Surrogate-model predictions

Compound  Functional  W_sep [J/m^2]
film of GdFeO3-type SrRuO3(100) on tetragonal Pd4Se(100)  surrogate r²SCAN+rVV10  2.13
film of tetragonal Mo5Si3(101) on cubic Ir3Ge7(110)  surrogate r²SCAN+rVV10  3.15